# A fitted model's guesses for possibly hypothetical materials (not simulated directly)

According to ML-r2SCAN, a (10-10)-oriented hexagonal AgZn2 surface (P6_3/mmc, #194) has an electron work function of 4.38 eV.

According to ML-r2SCAN, tetragonal Na2LiAl2(PO4)3 (I4_1/acd, #142) has an electronic contribution to the dielectric constant from r2SCAN of 2.62.